SrZrOF4 (#29)
functional: ML-HSE06
high-frequency dielectric constant: 2.56

NbV2Ni3O9F3 (#15)
functional: ML-r2SCAN
remark: without LO-TO splitting
highest phonon wavenumber at q = 0 (without LO–TO splitting): 959 cm^-1

amorphous (In2O3)0.724(MgO)0.138(GeO2)0.138
functional: ML-r2SCAN
remark: a learned potential made the glass
static k value: 15.2

Mg2Ga3CrS8 (#166), Al incorporated on the Mg sublattice, in the growth that favours it most
functional: ML-r²SCAN+rVV10 with HSE06 band edges
remark: further charges may be stable
energy of defect formation with the Fermi level at the gap centre: -0.45 eV

TaTe (P4/nmm)
functional: ML-r2SCAN
predicted electronic band gap: 0.00 eV

KCaCrCl6 (#163)
functional: ML-r²SCAN+U+rVV10
me*: 24.3 m_e

interface of In0.125Ga0.875As0.625Sb0.375 with In0.25Al0.75As, pseudomorphic on AlP0.3125Sb0.6875(001)
functional: ML-HSE06 + spin-orbit coupling
remark: this method failed a lab check
valence band offset Ev(first layer) − Ev(second layer): 0.64 eV

K4VP2S9 (C2/c), (22-1) surface, from the bulk band edges
functional: ML-r2SCAN
E_vac − E_VBM: 4.77 eV

Ba2Pd(AsO4)2 (C2/m)
functional: ML-r2SCAN
ΔEf: -1.99 eV/atom

YCuTeS (#14), interstitial Li atom
functional: ML-r²SCAN with HSE06 band edges
remark: further charges may be stable
ε(+1/0) − Ev: 1.12 eV

Cd3B9TeS15 (#6)
functional: ML-HSE06
ΔEf: -0.46 eV/atom

Ti2Pd deposited on c-BN (001)
functional: ML-r2SCAN
γ_int: 2.29 J/m²